formula & space group & functional & static k value \\
\hline
dilanthanum tritelluride & Pnma & ML-r²SCAN & 20.0 \\
CeK2Si6O15 & C2/c & ML-HSE & 7.1 \\